bilayer Cu3Se2O6Cl2 | ML-r2SCAN+rVV10 (remark: this method failed a lab check) | reversible work of separation per unit interface area 0.270 J/m^2
bilayer FeBr3 | ML-r2SCAN+rVV10 (remark: this method failed a lab check) | reversible work of separation per unit interface area 0.202 J/m^2